Predictions of a model fitted to DFT for real and hypothetical materials (not calculations):

Formula & Symmetry & Functional & F_vib including zero-point energy at 200 K [meV/atom] \\
\hline
ZnGaON & Pca21 & ML-r2SCAN & 58.3 \\
KHoS2 & R-3m & ML-r2SCAN & 9.2 \\
magnesium scandium indium sulfide Mg4Sc5In3S16 & P2, #3 & ML-r²SCAN+rVV10 & 24.2 \\
K2MnSiTe4 & I-42m, #121 & ML-r2SCAN & -14.4 \\
Ga2S3 & Cc & ML-r²SCAN+rVV10 & 24.4 \\
Li2HgSiTe4 & I-42m, #121 & ML-r²SCAN+rVV10 & -3.6 \\
KZnGa3Sb2P2 & P-1, #2 & ML-r²SCAN+rVV10 & 4.8 \\
Rb2KFeF6 & Fm-3m & ML-r²SCAN+U & 11.8 \\
GdSeCl & P4/nmm, #129 & ML-r2SCAN & -1.0 \\
rubidium silver bromide Rb2AgBr3 & Pnma, #62 & ML-r²SCAN+rVV10 & -33.7 \\
cesium neptunium telluride Cs2NpTe3 & Cmcm, #63 & ML-r2SCAN & -38.6 \\
potassium calcium oxide K2CaO2 & P2_1/c, #14 & ML-r2SCAN & 20.5 \\
strontium gallium phosphide Sr3Ga2P4 & C2/c, #15 & ML-r2SCAN & 10.8 \\
Y3Al6In19Ga6 & Fm-3m & ML-r2SCAN & -15.9 \\
K3Rb2Bi5Cl3F21 & P2_1, #4 & ML-r2SCAN & 9.1 \\
cesium hexachloromolybdate(IV) & Fm-3m, #225 & ML-r²SCAN+U+rVV10 & -6.8 \\
Hf2ZnNi2HgO8 & Cm, #8 & ML-r²SCAN+U & 45.6 \\
K5PaO5 & C2/m & ML-r2SCAN & 21.7 \\
SrFeSeO6 & P312, #149 & ML-r²SCAN+U & 61.1 \\
ZrPdP & R-3 & ML-r2SCAN & 15.2 \\
TiIr7Se16 & Fm-3m & ML-r2SCAN & 7.2 \\
Gd2Y2Mo3O12 & Pm & ML-r2SCAN & 51.4 \\
GeSe3S & Pbcm, #57 & ML-r²SCAN+rVV10 & 1.0 \\
Rb6O2SrCl & P4/mmm, #123 & ML-r²SCAN+rVV10 & -25.5 \\